Estimates, from a fitted model

For each compound: ML-estimated room-temperature resistivity [μΩ cm]; ML-estimated thermal conductivity [W/(cm K)]; ML-estimated tensile modulus [GPa]; ML-estimated enthalpy of formation [eV/at.]; ML-estimated Debye temperature [kelvin]
Ca2.97Er0.03Al12Rh4 = 70, 0.081, 170, -0.72, 450
FeAlAsO = 1500, 0.056, 120, -1.33, 369
Er3TlN (Pm-3m) = 51, 0.171, 160, -1.03, 281
La₀.₂₆Lu₀.₇₄As (Fm-3m) = 100, 0.0249, 130, -1.56, 285
LaRh2Si2 = 56, 0.191, 210, -1.06, 362
TaNi3As4 = 80, 0.128, 170, -0.39, 341
Cd2Ge (Fm-3m) = 34, 0.176, 65, 0.01, 230
Fe₂HoB₂C = 90, 0.159, 230, -0.46, 478
Te4Ir3 = 62, 0.147, 100, -0.20, 206
Au₂SnLu = 28, 0.273, 70, -0.67, 162
Sn₆Co₃Fe₂₁Mn₆Er = 140, 0.077, 170, -0.10, 363
AgDy₆Se₂ = 150, 0.0445, 78, -0.97, 205
Sn₂CS = 74, 0.115, 64, -0.03, 222
NbGeAs = 310, 0.077, 210, -0.56, 423
CuK₂ = 14, 0.468, 7.7, 0.13, 130
Pd₂CrTe₂ (P2₁/m) = 150, 0.0446, 70, -0.42, 175
AlMn₂N₂ (Cmmm) = 160, 0.131, 230, -0.84, 580
La3Pt2B2N2.6864P0.2336 (I4/mmm) = 110, 0.094, 170, -1.33, 289
PbNi₂ = 49, 0.166, 100, 0.04, 214
ZrNb2B2C = 27, 0.438, 430, -0.88, 665
AuMg₂Al₄Nd = 29, 0.277, 110, -0.45, 352
Co₅Ba₆Ca₂ = 130, 0.0232, 16, 0.07, 119
Pd₂Sn₂Yb = 38, 0.214, 68, -0.78, 189
In₃Rh₂La₃ = 80, 0.104, 71, -0.73, 201
TmAl₂Ge₂ = 26, 0.324, 100, -0.48, 310
CrV₆B₆ = 29, 0.432, 480, -0.75, 899
CaCeGe₃ = 90, 0.060, 80, -0.74, 253
Pt₇Ga₆MgY = 39, 0.203, 130, -0.77, 246
Ti₂Ge = 51, 0.190, 220, -0.65, 484
Zr₂CO = 31, 0.371, 300, -2.06, 566
Cu₂CsAs₂ = 110, 0.078, 43, -0.32, 185
RbNi₂Te₂ = 170, 0.054, 35, -0.49, 154